Calculated results with some random noise added

{"formula": "monoclinic ZrO2", "sg": "P21/c", "case": "Ta on Zr's site next to a vacancy of O", "xc": "approximate hybrid DFT (HSE06)", "transition level above valence band (-1/-3) [eV]": 4.96}
{"formula": "wurtzite AlN", "case": "interstitial P (P_i) diffusion, singly negative", "xc": "approximate DFT (r2SCAN)", "migration barrier (in all three dimensions) [eV]": 0.68}
{"formula": "rutile GeO2", "sg": "P4_2/mnm", "case": "O monovacancy", "xc": "approximate hybrid DFT (HSE06)", "transition level above valence band (+2/0) [eV]": 3.1}
{"formula": "c-In2O3", "case": "Si atom occupying an In lattice site complexed with a Si atom occupying an In lattice site", "xc": "approximate hybrid DFT (HSE06)", "transition level above valence band (+3/+2) [eV]": 0.69}
{"formula": "theta-Al2O3", "case": "Al monovacancy complexed with a Ga atom occupying an Al lattice site", "xc": "approximate hybrid DFT (HSE06)", "binding energy (positive if they attract) (Ga_Al(0) + v_Al(0) → Ga_Al–v_Al(0)) [eV]": -0.61}
{"formula": "4H-SiC", "case": "F in an interstitial position complexed with a S atom occupying a C lattice site", "xc": "approximate hybrid DFT (HSE06)", "transition level above valence band (0/-1) [eV]": 3.6}
{"formula": "orthorhombic Si2N2O", "case": "interstitial Pd (Pd_i) diffusion, singly positive, unpaired electrons: 1", "xc": "approximate DFT (r2SCAN)", "migration barrier (along [0 0 1]) [eV]": 0.17}
{"formula": "cubic Y2O3", "sg": "Ia-3", "case": "N atom occupying an O lattice site complexed with a Ge atom occupying an Y lattice site", "xc": "approximate hybrid DFT (HSE06)", "remark": "Ge_Y–N_O(+5) may not be converged", "transition level above valence band (+5/+4) [eV]": 0.28}
{"formula": "rutile SnO2", "case": "Sn monovacancy complexed with an O monovacancy", "xc": "approximate hybrid DFT (HSE06)", "remark": "v_O–v_Sn can rearrange into a lower defect; v_Sn can rearrange into a lower defect", "binding energy (positive if they attract) (v_O(+2) + v_Sn(-3) → v_O–v_Sn(-1)) [eV]": 4.38}
{"formula": "HfZrO4", "sg": "Pc", "case": "Ta atom occupying a Hf lattice site complexed with an Al atom occupying a Hf lattice site, ordered alloy structure", "xc": "approximate hybrid DFT (HSE06)", "remark": "some electrons of Al_Hf–Ta_Hf(-4) may be the host's own; Al_Hf–Ta_Hf(-4) may not be converged", "transition level above valence band (-2/-4) [eV]": 5.9}
{"formula": "zircon-type HfSiO4", "case": "interstitial Ag (Ag_i) diffusion, singly positive", "xc": "approximate DFT (r2SCAN)", "migration barrier (along [0 0 1]) [eV]": 0.16}
{"formula": "zinc-blende BAs", "case": "interstitial Au (Au_i) diffusion, singly positive", "xc": "approximate DFT (r2SCAN)", "migration barrier (in all three dimensions) [eV]": 1.04}
{"formula": "zinc-blende InP", "sg": "F-43m", "case": "Se on P's site next to Se on P's site", "xc": "approximate hybrid DFT (HSE06)", "binding energy (positive if they attract) (Se_P(+1) + Se_P(+1) → Se_P–Se_P(+2)) [eV]": 0.07}
{"formula": "InGaZnO4", "sg": "P2/m", "case": "Sn on Ga's site next to a vacancy of Ga, an ordered alloy", "xc": "approximate hybrid DFT (HSE06)", "remark": "the host may rearrange around Sn_Ga–v_Ga(+1)", "transition level above valence band (+1/-2) [eV]": 1.23}
{"formula": "o-HfO2", "sg": "Pca2_1", "case": "Mg atom occupying a Hf lattice site complexed with a La atom occupying a Hf lattice site", "xc": "approximate hybrid DFT (HSE06)", "remark": "the host may rearrange around La_Hf–Mg_Hf(+2); the host may rearrange around La_Hf–Mg_Hf(+1)", "transition level above valence band (+2/+1) [eV]": 0.15}
{"formula": "zinc-blende GaAs", "sg": "F-43m", "case": "C on As's site next to S on As's site", "xc": "approximate hybrid DFT (HSE06)", "binding energy (positive if they attract) (between neutral defects) [eV]": 1.68}
{"formula": "monoclinic Ga2O3", "case": "Li atom occupying a Ga lattice site complexed with a C atom occupying an O lattice site", "xc": "approximate hybrid DFT (HSE06)", "remark": "C_O–Li_Ga(-1) has rearranged away from the named sites", "binding energy (positive if they attract) (C_O(+1) + Li_Ga(-2) → C_O–Li_Ga(-1)) [eV]": 1.65}
{"formula": "wurtzite GaN", "case": "F in an interstitial position complexed with an As atom occupying a N lattice site", "xc": "approximate hybrid DFT (HSE06)", "remark": "the host may rearrange around As_N–F_i(+1); As_N–F_i can rearrange into a lower defect; the host may rearrange around As_N–F_i(+3)", "transition level above valence band (+3/+1) [eV]": 0.86}
{"formula": "fcc Cu", "case": "V_Cu-mediated Re_Cu diffusion", "xc": "approximate DFT (r2SCAN)", "remark": "The lowest form has the vacancy as far from the guest as the definition allows, so they may repel, and be kept together only by the definition", "migration barrier (in all three dimensions) [eV]": 1.51}
{"formula": "beta-Si3N4", "sg": "P6_3/m", "case": "O in an interstitial position complexed with a Ge atom occupying a Si lattice site", "xc": "approximate hybrid DFT (HSE06)", "remark": "the host may rearrange around Ge_Si–O_i(-2); the host may rearrange around O_i(-2)", "binding energy (positive if they attract) (Ge_Si(0) + O_i(-2) → Ge_Si–O_i(-2)) [eV]": 0.34}
{"formula": "c-BN", "case": "H in an interstitial position complexed with a N monovacancy", "xc": "approximate hybrid DFT (HSE06)", "remark": "v_N–H_i can rearrange into a lower defect; v_N can rearrange into a lower defect", "binding energy (positive if they attract) (v_N(+1) + H_i(-1) → v_N–H_i(0)) [eV]": 4.57}
{"formula": "diamond cubic Si", "case": "Pt substitutional complexed with a B substitutional", "xc": "approximate hybrid DFT (HSE06)", "binding energy (positive if they attract) (B_Si(-1) + Pt_Si(0) → B_Si–Pt_Si(-1)) [eV]": 0.23}
{"formula": "diamond-cubic Ge", "sg": "Fd-3m", "case": "Ge vacancy complexed with a B substitutional", "xc": "approximate hybrid DFT (HSE06)", "transition level above valence band (-2/-3) [eV]": 1.16}
{"formula": "wurtzite ZnO", "sg": "P6_3mc", "case": "Na atom occupying a Zn lattice site complexed with a Li atom occupying a Zn lattice site", "xc": "approximate hybrid DFT (HSE06)", "remark": "a level of Li_Zn(0) may be missing; Li_Zn probably holds its hole too weakly here; a level of Na_Zn may be missing", "binding energy (positive if they attract) (between neutral defects) [eV]": 0.4}